Machine-learning estimates, not calculations

Crystal; Symmetry; System; Functional; Migration barrier [eV]
tetragonal SnO2; P4_2/mnm; interstitial tungsten diffusion, rutile, q=+4; ML-predicted r2SCAN meta-GGA; 1.52
monoclinic ZrO2; P2_1/c; interstitial carbon diffusion, monoclinic, q=0; surrogate r2SCAN meta-GGA; 2.02
tetragonal SnO; P4/nmm; vacancy-assisted diffusion of substitutional sulfur on oxygen sites, tetragonal, q=+2; surrogate r2SCAN meta-GGA; 1.53
tetragonal GeO2; P4_2/mnm; interstitial sulfur diffusion, rutile, q=+2; ML-r2SCAN meta-GGA; 1.56
SiC; F-43m; H migration by the vacancy mechanism, 3C, on Si's site, paired with a vacancy of Si, charge -1; estimated r2SCAN meta-GGA; 4.44
cubic In2O3; Ia-3; vacancy-assisted diffusion of substitutional nitrogen on oxygen sites, bixbyite, q=-1; ML-estimated r2SCAN meta-GGA; 2.31
cubic Sc2O3; Ia-3; vacancy-assisted diffusion of substitutional iodine on oxygen sites, bixbyite, q=+1; ML-estimated HSE06 hybrid DFT; 3.24
Ga2O3; C2/m; vanadium migration by the interstitial mechanism, β-phase, charge +2; surrogate r2SCAN meta-GGA; 0.95